Crystal	Symmetry	Case	Theory	Result
SnGaMn	I4/mmm	(001)-oriented surface	ML-RPBE	RPBE ΔE_ads(*H) 0.22 eV
Bi2WO6	Aea2	-	ML-r2SCAN+U	heat of formation -1.84 eV per atom